Compound, Method, Remark, CBO (CaSnO3 relative to Na0.5Ag0.5NbO3) [eV]
"Ag0.5Na0.5NbO3/CaSnO3 heterojunction, strained to SrTiO3 (001)", an ML model of a dielectric-dependent hybrid + SOC, this method failed a lab check, 1.2